Crystal & Functional & Remark & Result \\
\hline
β-AlIn0.25Ga0.75O3/β-AlGaO3 on β-Al0.75Ga1.25O3(010) & an ML model of a dielectric-dependent hybrid with spin–orbit coupling & this method failed a lab check & barrier height for holes going from β-AlIn0.25Ga0.75O3 to β-AlGaO3 -0.06 eV \\
SrZr0.5Hf0.5O3/SrSnO3 interface on BaHf0.75Ti0.25O3(001) & an ML model of a dielectric-dependent hybrid with spin–orbit coupling & this method failed a lab check & barrier height for holes going from SrZr0.5Hf0.5O3 to SrSnO3 0.07 eV \\
β-Al0.5In0.25Ga1.25O3/β-AlIn0.25Ga0.75O3 interface on β-Al0.5Ga1.5O3(−201) & an ML model of a dielectric-dependent hybrid with spin–orbit coupling & this method failed a lab check & barrier height for holes going from β-Al0.5In0.25Ga1.25O3 to β-AlIn0.25Ga0.75O3 0.21 eV \\
LaLuO3/BaSn0.25Ti0.75O3 interface on BaSn0.25Ti0.75O3(001) & an ML model of a dielectric-dependent hybrid with spin–orbit coupling & this method failed a lab check & barrier height for holes going from LaLuO3 to BaSn0.25Ti0.75O3 0.41 eV \\
β-Ga2O3/β-Al1.5Ga0.5O3 on β-Ga2O3(001) & an ML model of a dielectric-dependent hybrid with spin–orbit coupling & this method failed a lab check & barrier height for holes going from β-Ga2O3 to β-Al1.5Ga0.5O3 0.28 eV \\
AgNbO3/KNbO3 on KTaO3(001) & an ML model of a dielectric-dependent hybrid with spin–orbit coupling & this method failed a lab check & barrier height for holes going from AgNbO3 to KNbO3 0.65 eV \\
KTa0.5Nb0.5O3/Ba0.5Sr0.5TiO3 interface on NdGaO3(001) & an ML model of a dielectric-dependent hybrid with spin–orbit coupling & this method failed a lab check & barrier height for holes going from KTa0.5Nb0.5O3 to Ba0.5Sr0.5TiO3 -0.46 eV \\
SrHf0.75Ti0.25O3/PbZr0.75Sn0.25O3 interface on PbZrO3(001) & an ML model of a dielectric-dependent hybrid with spin–orbit coupling & this method failed a lab check & barrier height for holes going from SrHf0.75Ti0.25O3 to PbZr0.75Sn0.25O3 -0.89 eV \\